Estimated by a model fitted to DFT

{"compound": "LaMg3(100) [Fm-3m] on NbC(100) [Fm-3m]", "method": "ML-predicted r²SCAN+rVV10", "W_sep [J/m^2]": 1.79}